Surrogate-model predictions for real and hypothetical materials (not first-principles results)

ML-DFT (r2SCAN) predicts that amorphous Si69Y18Ca13 oxide (remark: a learned potential made the glass) has a static relative permittivity of 7.22.

ML-DFT (r2SCAN) gives monoclinic Cs3Sn2(TeO4)2Cl3 (C2/m) a conduction-band effective mass of 0.88 m_0.